Formula, Space group, System, Functional, Result
triclinic KGdMo2O8, -, -, ML-r2SCAN shifted to the HSE06 gap, ideal solar cell efficiency for a 0.5 μm thick absorber with direct absorption only 0.0 %
Sr6Sc2Ga2Pd3Au5, P-3m1, -, ML-r²SCAN, RMS Fermi velocity 3.41 ×10⁵ m/s
CaPtSO6, P312, at 300 K, ML-r²SCAN, lattice thermal conductivity along the c axis 5.8 W/m-K
KCoAs, P4/nmm, -, ML-r2SCAN+rVV10, stiffness matrix element C33 26 GPa